Surrogate-model predictions for real and hypothetical materials (not first-principles results).

Calculations on amorphous germanium aluminum hafnium oxide (Ge0.39Al0.36Hf0.25O1.82) with ML-r2SCAN with HSE06's shift (remark: a learned potential made the glass; this method failed a lab check) yield a predicted Tauc gap of 5.00 eV.
Calculations on amorphous Ta39Hf28Bi18Zr15 oxide with ML-r2SCAN with HSE06's shift (remark: a learned potential made the glass; this method failed a lab check) yield a predicted Tauc gap of 4.41 eV.
With ML-r2SCAN with HSE06's shift, we obtain for amorphous tungsten hafnium calcium oxide (W0.68Hf0.19Ca0.13O2.55) (remark: a learned potential made the glass; this method failed a lab check) a predicted Tauc gap of 4.25 eV.
With ML-r2SCAN with HSE06's shift, we obtain for amorphous Si30.9B7.7O37.4N23.9 (remark: a learned potential made the glass; this method failed a lab check) a predicted Tauc gap of 5.28 eV.
With ML-r2SCAN with HSE06's shift, we obtain for amorphous aluminum lanthanum titanium oxide (Al0.67La0.21Ti0.12O1.56) (remark: a learned potential made the glass; this method failed a lab check) a predicted Tauc gap of 4.62 eV.
Calculations on amorphous Ca-Al-O (cation ratio Ca:Al = 81:19) with ML-r2SCAN with HSE06's shift (remark: a learned potential made the glass; this method failed a lab check) yield a predicted Tauc gap of 4.66 eV.
With ML-r2SCAN with HSE06's shift, we obtain for amorphous Si39B38Bi23 oxide (remark: a learned potential made the glass; this method failed a lab check) a predicted Tauc gap of 4.72 eV.
Calculations on amorphous Nb77Zn23 oxynitride with 50% N with ML-r2SCAN with HSE06's shift (remark: a learned potential made the glass; this method failed a lab check) yield a predicted Tauc gap of 2.92 eV.
With ML-r2SCAN with HSE06's shift, we obtain for amorphous Bi59Fe29Si12 oxide (remark: a learned potential made the glass; this method failed a lab check) a predicted Tauc gap of 3.48 eV.
Calculations on amorphous Ti68Al24Ta8 oxide with ML-r2SCAN with HSE06's shift (remark: a learned potential made the glass; this method failed a lab check) yield a predicted Tauc gap of 4.11 eV.
With ML-r2SCAN with HSE06's shift, we obtain for amorphous (Hf0.8Si0.2)O2 (remark: a learned potential made the glass; this method failed a lab check) a predicted Tauc gap of 5.65 eV.
With ML-r2SCAN with HSE06's shift, we obtain for amorphous aluminum strontium silicon oxide (Al0.71Sr0.16Si0.13O1.485) (remark: a learned potential made the glass; this method failed a lab check) a predicted Tauc gap of 5.68 eV.
Calculations on amorphous La22.7Te11.3Si8O29N29 with ML-r2SCAN with HSE06's shift (remark: a learned potential made the glass; this method failed a lab check) yield a predicted Tauc gap of 2.93 eV.
With ML-r2SCAN with HSE06's shift, we obtain for amorphous tantalum lithium zinc oxide (Ta0.53Li0.38Zn0.09O1.605) (remark: a learned potential made the glass; this method failed a lab check) a predicted Tauc gap of 4.78 eV.
Calculations on amorphous bismuth niobium oxide (Bi0.68Nb0.32O1.82) with ML-r2SCAN with HSE06's shift (remark: a learned potential made the glass; this method failed a lab check) yield a predicted Tauc gap of 3.54 eV.
Calculations on amorphous (Si0.48Ti0.35Hf0.17)O2 with ML-r2SCAN with HSE06's shift (remark: a learned potential made the glass; this method failed a lab check) yield a predicted Tauc gap of 4.52 eV.